Estimates, from a fitted model

# ML-estimated bandgap [eV]; ML-estimated Debye temperature [K]; ML-estimated bulk modulus [GPa]; ML-estimated formation energy [eV per atom]
Ba2InAsSe5 is 2.01 197 39.7 -1.28
CuCd2As2 is 0.56 199 62 -0.10
Mo0.09W0.91S2 is 2.09 262 57 -0.91
Cs4EuI3Cl3 is 3.11 118 14.0 -2.08
SrV2RuO8 is 1.28 368 69 -2.32
C0.92O0.08 is 1.98 804 85 -0.06
Pr2Mo2O9 is 3.32 353 97 -2.82
strontium manganese pyrophosphate (SrMnP2O7) is 5.57 436 64 -2.81
Ba1.75Cu0.5GeS3O is 2.58 254 49.3 -1.78
triclinic Bi3Ta0.06Nb1.94O9 (P-1, #2) is 2.90 317 73 -2.07
orthorhombic K2WS4 (Pnma, #62) is 2.51 170 16.3 -1.05
La3AlCuSe7 is 2.05 236 56 -1.74
Ca2IN is 2.86 309 58 -1.41
Li0.85Na0.15H2 is 5.86 623 20.1 -0.26
Ag2SbPOF10 is 4.04 210 29.0 -2.22
Ta2Fe3O8 is 2.15 406 161 -2.34